Machine-learning estimates, not calculations

ML-predicted r2SCAN+rVV10 run on cubic SrPd2 (100) covered by cubic ZrRh3 (100) finished: work of separation = 3.2 J/m²